crystal, symmetry, method, states at Fermi level [per eV per atom]
Ga12Au7Ba2, P-3, ML-DFT (r2SCAN), 0.35
Co4La4SiB3, P-1, ML-r2SCAN+rVV10, 0.47
CuV4NaB4O4, P1, ML-DFT (r2SCAN), 0.19
EuBaN2, P-62m, ML-r2SCAN+rVV10, 0.55
MgScGeP3, R3m, ML-r2SCAN+rVV10, 0.12
PdTmGe, Imm2, ML-DFT (r2SCAN), 0.34
Pt14Pd2Ag2Eu3Ba3, R-3m, ML-DFT (r2SCAN), 0.9
InMgRhZn2, P63/mmc, ML-DFT (r2SCAN), 0.32